Surrogate-model predictions

## cubic TiW(110) [bcc (110)] on a cubic NbRh3(110) substrate
surrogate r2SCAN+rVV10 results
work of separation: 5.2 J/m²

## cubic Au(100) on a hexagonal BN(0001) substrate
surrogate r2SCAN+rVV10 results
remark: this method failed a lab check: work of separation
work of separation: 0.5 J/m²

## orthorhombic Cu2SnTe3(010) on a tetragonal K2UO4(001) substrate
surrogate r2SCAN+rVV10 results
remark: this method failed a lab check: work of separation
work of separation: 0.3 J/m²

## cubic NbO(100) on a cubic RuSe2(100) substrate
surrogate r2SCAN+rVV10 results
remark: this method failed a lab check: work of separation
work of separation: 2.7 J/m²

## Fm-3m PaAs(100) on P-6m2 WC(11-20)
surrogate r2SCAN+rVV10 results
work of separation: 3.3 J/m²

## hexagonal TaB2(0001) on a cubic Na(111) substrate
surrogate r2SCAN+rVV10 results
work of separation: 1.5 J/m²

## cubic RuAl(110) on a trigonal La2O2S(01-11) substrate
surrogate r2SCAN+rVV10 results
remark: this method failed a lab check: work of separation
work of separation: 1.3 J/m²

## orthorhombic Zr3AlN(001) on a hexagonal VB2(10-11) substrate
surrogate r2SCAN+rVV10 results
work of separation: 3.3 J/m²

## cubic Li(100) on an orthorhombic ThS2(011) substrate
surrogate r2SCAN+rVV10 results
remark: this method failed a lab check: work of separation
work of separation: 1.4 J/m²

## hexagonal MnTe(10-12) on a cubic ZnS(110) substrate
surrogate r2SCAN+rVV10 results
work of separation: 0.4 J/m²

## hexagonal Pt2Ge(10-10) on a tetragonal Ti5Si4(101) substrate
surrogate r2SCAN+rVV10 results
work of separation: 4 J/m²

## I4/mmm TiH2(101) on I41md TaAs(103)
surrogate r2SCAN+rVV10 results
work of separation: 1.7 J/m²

## cubic LaRh2(110) on a hexagonal HfB2(10-11) substrate
surrogate r2SCAN+rVV10 results
work of separation: 3.8 J/m²

## rhombohedral Ni3C(01-12) on an orthorhombic Nb2C(100) substrate
surrogate r2SCAN+rVV10 results
work of separation: 4.7 J/m²

## Zr(0001) bonded to TaN-terminated Ta2N(10−11) (ε-Fe2N structure)
surrogate r2SCAN+rVV10 results
remark: this method has passed no lab check, and failed one on pairs that react
work of separation: 3.8 J/m²

## hexagonal ZrNi3(0001) on an orthorhombic OsP2(010) substrate
surrogate r2SCAN+rVV10 results
remark: this method failed a lab check: work of separation
work of separation: 3.4 J/m²